About these data: all values are estimated by a machine-learned model of the named method and are neither calculated nor measured. Some random noise has been added.

For interstitial Ag in the first coordination shell of substitutional Si on the O site in Sc2O3, the defect-pair binding energy (all species neutral, positive for attraction) expected from ML-HSE06 is 4.0 eV.
With the ML-HSE06 functional, the binding energy (drop in energy from two distant neutral defects to one neutral pair) for the Ti-on-W substitution and the W vacancy in adjacent positions in the bulk 2H-WSe2 lattice works out to 0.49 eV.
The ML-HSE06 value of the defect-pair binding energy for the Au_i defect paired with As occupying one Se site at nearest-neighbour distance in bulk 2H-WSe2 (remark: all defects neutral) is 1.39 eV.
The ML-HSE06 prediction for the binding energy (drop in energy from two distant neutral defects to one neutral pair) of Hf0.5Zr0.5O2 in hafnia's polar orthorhombic form, with Hf and Zr in alternate (001) planes in which the V_Hf defect has captured an extra Al atom between lattice sites is about 9.95 eV.
Turning to the vacancy-dopant cluster Sb3V in Ge (Fd-3m) after capturing the Nb_i defect, the ML-HSE06 trap binding energy (last interstitial only, all species neutral, positive if trapped) amounts to about 1.3 eV.
Checked the ML-HSE06 binding energy for one C atom in place of a host S atom paired with Sb on the W sublattice at nearest-neighbour distance in monolayer WS2 (remark: all defects neutral) and got 1.3 eV.
Modelling germanium containing an extra Mo atom between lattice sites and an extra F atom between lattice sites as nearest neighbours with ML-HSE06, one finds that the pairing energy (isolated neutral defects minus neutral pair, positive if bound) is 1.3 eV.
For the interstitial trapping energy for the defect in silicon made by adding the Ta interstitial to a cluster of three C substituted next to a vacancy (remark: all defects neutral), the ML-HSE06 value is 4.6 eV.
Next is a substitutional Zn atom at the boundary between Si(001) and a film of CuSe2 (remark: an idealized interface), where ML-r2SCAN puts the best-site segregation energy (interface minus semiconductor interior) at about -1.5 eV.
Estimated relaxed work of separation (impurity left on the energetically preferred surface) for an interface holding 5.3 Al atoms per square nanometre between Pt(111) and Al2SiO5(101) (andalusite structure) (remark: this method failed a lab check: a work of adhesion's change between two substrates) (ML-r2SCAN+rVV10): 1.61 J/m².
